Neural-network predictions for known or invented materials (not calculations).

an ML model of the study of adsorption in HSE06+D4 (starting from r²SCAN+rVV10's structures) predicts that a (100)-oriented monoclinic RbK3In2I6 surface (space group C2/m) has an adsorption energy E<sub>ads</sub> of CO calculated using HSE06 with the D4 dispersion correction of -0.20 eV.
ML-r²SCAN+rVV10 predicts that a neutral In vacancy in Al2In11As12P (space group Pmm2) (In-rich) has a formation energy E<sub>f</sub> of 3.77 eV.
ML-HSE predicts that tetragonal Ba<sub>2</sub>ZrCr<sub>2</sub>P<sub>2</sub>O<sub>13</sub> (space group P4/mbm) has an ε<sub>∞</sub> of 3.66.
ML-r²SCAN predicts that TiGe2 on β-Ga2O3(001) has an energy per unit interface area of -0.57 J/m².
an ML model of a dielectric-dependent hybrid + SOC predicts that BaTiO3/PbZr0.25Ge0.75O3 on GdScO3(001) (remark: this method failed a lab check) has a conduction-band offset (PbZr<sub>0.25</sub>Ge<sub>0.75</sub>O<sub>3</sub> minus BaTiO<sub>3</sub>) of 0.44 eV.
ML-RPBE gives the (110) surface of Rh2Nd2Zn (space group I4/mmm) a RPBE ΔE<sub>ads</sub>(*H) of -0.53 eV.
ML-r²SCAN+rVV10 with HSE06 band edges predicts that the half-Heusler NbFeSb(110)/c-BN(110) heterojunction has a valence-band offset (NbFeSb minus BN) of 2.08 eV.
ML-r²SCAN gives RhPt2 (space group Cmcm) a shear modulus of elasticity of 91 GPa.